Formula & Symmetry & Functional & Interband ε2 (5 eV) \\
\hline
tetragonal Ni$_2$PdGa$_3$ & P4/mmm & ML-r2SCAN & 9 \\
hexagonal BaNiHgO$_2$ & P$\bar{6}$ & ML-r2SCAN & 3.1 \\
ScFe5As & P-3 & ML-r2SCAN & 7.4 \\
YHf2AuP & P42/mcm & ML-r2SCAN & 8.1 \\
orthorhombic CaPd$_2$P & Cmcm & ML-r2SCAN & 5.4 \\
monoclinic Ba$_3$LaAu$_4$ & Pm & ML-r2SCAN & 5.8 \\
orthorhombic CaIr$_4$Ge & Cmmm & ML-r2SCAN & 6.6 \\
orthorhombic YAu$_2$Si & Cmcm & ML-r2SCAN & 7.5 \\
tetragonal RuCoAl$_2$ & I4/mmm & ML-r2SCAN & 6.5 \\
rhombohedral SrPd$_2$Si & R$\bar{3}$m & ML-r2SCAN & 4.8 \\
orthorhombic La$_6$CuAg$_5$ & Cmmm & ML-r2SCAN & 6.1 \\
Pd4CuAu3 & P4mm & ML-r2SCAN & 5.1 \\
Al5Tc6Ni4Pt3Rh2 & Pm & ML-r2SCAN & 9 \\
hexagonal Hf$_4$ZnPN$_2$ & P$\bar{6}$m2 & ML-r2SCAN & 6.4 \\
Y2PtPd & P21/m & ML-r2SCAN & 7.2 \\
hexagonal Ti$_4$AgC$_3$ & P6$_3$/mmc & ML-r2SCAN & 10 \\
tetragonal Rh$_4$Zn$_2$SnP & P4/mmm & ML-r2SCAN & 7.4 \\
Ca5Mg10Ga8Pd4Au12 & I4/m & ML-r2SCAN & 4.5 \\
Yb3Ag2 & P4/mbm & ML-r2SCAN & 2.9 \\
Ge5Y3 & I4/mmm & ML-r2SCAN & 9 \\
orthorhombic Sc$_5$TiPd$_6$ & Cmmm & ML-r2SCAN & 13 \\
monoclinic La$_2$Fe$_2$InAl & Cm & ML-r2SCAN & 7.1 \\
Y2Rh4InV3 & P-4m2 & ML-r2SCAN & 8.3 \\
monoclinic Ta$_2$Te$_3$ & C2/m & ML-r²SCAN+rVV10 & 11 \\